These calculated values have been blurred a little, so none is exact.

Within the approximate r²SCAN approximation, the solute–vacancy binding energy E_b (E_b > 0 for attraction) for vacancy-assisted diffusion of substitutional copper on niobium sites in bcc Nb (Im-3m) takes the value 0.3 eV.
Approximate dielectric-dependent hybrid + spin-orbit coupling puts the CBO (Ba0.5Sr0.5Sn0.5Ti0.5O3 relative to AgTaO3) for the AgTaO3/Ba0.5Sr0.5Sn0.5Ti0.5O3 interface grown on AgTaO3(001) (remark: this method failed a lab check: barrier for electrons) at about 1.71 eV.
For the In_Hf-Ta_Hf complex in baddeleyite-type HfO2, approximate PBE0 gives the trap level E_t − E_v (+/0) as 0.8 eV.
The approximate r²SCAN result for the energy change on moving the impurity from the main interface site to a substitutional site in the first silicon atomic layer of substitutional Mg on Ge or Si sites at the Ge/Si(110) interface (1.59×10¹⁴/cm²) is 0.72 eV.
Modelling substitutional Al on Ge or Si sites at the Si/Si0.75Ge0.25(001) heterointerface (1.66×10¹⁴/cm²) (remark: the alloy is an ordered stand-in) with approximate HSE, one finds that the interface segregation energy E_seg with respect to bulk Si is -0.18 eV.
The table lists the approximate HSE association energy (positive if bound) for n-type limit, E_F = E_c for the Si_La-O_i complex in hexagonal La2O3 (remark: the host may rearrange around Si_La–O_i(-3)) as about 0.69 eV.
Going by approximate r²SCAN, the metastable trap level E_t − E_v (-/2-) for the Mg_Hf-Mg_Hf complex in ferroelectric orthorhombic HfO2 should be 0.68 eV.
Note that the approximate HSE06 + spin-orbit coupling VBO (InAs relative to GaAs0.0625Sb0.9375) for the InAs/GaAs0.0625Sb0.9375 interface grown on InAs(001) is -0.41 eV.
The short answer is that the approximate r2SCAN+rVV10 with HSE06 band edges VBO (Sb2Te3 relative to SnS) for a bilayer with SnS on top of Sb2Te3 (remark: this method failed a lab check: barrier for holes) is -0.16 eV.
